Values estimated by a neural network for possibly hypothetical materials

- Sr3NI3 in C2/m: ML-r²SCAN and r²SCAN+rVV10 static relative permittivity 9.1
- orthorhombic Sr18FeTi8O36 in Fmmm: ML-DFT (r2SCAN) static relative permittivity 56.2
- rhombohedral Sc3VO7 in R3m: ML-DFT (r2SCAN) static relative permittivity 15.0
- monoclinic Cu2MgSiO5 in C2/m: ML-r²SCAN+U and HSE06 static relative permittivity 8.0
- triclinic MnV2O6 in P-1: ML-r²SCAN+U, with HSE06's ε∞ static relative permittivity 17.0
- monoclinic HoCl2F in C2/c: ML-DFT (r2SCAN) static relative permittivity 8.9
- CaB4SO10 in I-4m2: ML-DFT (r2SCAN) static relative permittivity 6.36
- orthorhombic Ca4La3Fe2Mo10O36 in Amm2: ML-r²SCAN+U and HSE06 static relative permittivity 27.9
- In2Th3O9 in I-4m2: ML-hybrid DFT (HSE06) static relative permittivity 26.6
- La6Zn3Ga2Rh3O21 in P21/c: ML-DFT (r2SCAN) static relative permittivity 28.4
- orthorhombic Sn2SiSe4 in Fddd: ML-r²SCAN+U and HSE06 static relative permittivity 37.1
- monoclinic GdB2O4(OH) in P21/c: ML-PBEsol+U static relative permittivity 10.6
- orthorhombic MgTa2O4 in Pbcn: ML-r²SCAN and HSE06 static relative permittivity 11.5
- rhombohedral Sr3(AlO3)2 in R-3c: ML-DFT (r2SCAN) static relative permittivity 11.9
- rhombohedral Ca3ZnMnO6 in R-3c: ML-r²SCAN+U and HSE06 static relative permittivity 15.8
- Sc2SbAsO8 in C2/c: ML-DFT (r2SCAN) static relative permittivity 17.1
- hexagonal LiAl2(OH)6Br in P63/mcm: ML-r²SCAN+rVV10 and HSE06 static relative permittivity 6.18
- monoclinic Li3Nb3OS2F12 in Cc: ML-r²SCANh static relative permittivity 6.18
- ZnHgAs4S8 in P21/c: ML-r²SCAN and PBEsol static relative permittivity 14.3
- monoclinic Rb3Na3Mo4Cl18 in Cm: ML-r²SCAN+U+rVV10 and HSE06 static relative permittivity 5.70
- rhombohedral AgLuO2 in R-3m: ML-r²SCANh static relative permittivity 9.9
- triclinic In8Si3GeSe12 in P-1: ML-r²SCAN and r²SCAN+rVV10 static relative permittivity 35.3
- tetragonal EuBi2O4Br in P4/mmm: ML-r²SCAN and HSE06 static relative permittivity 23.2
- triclinic CoLaF6 in P-1: ML-r²SCAN+U and PBEsol+U static relative permittivity 12.9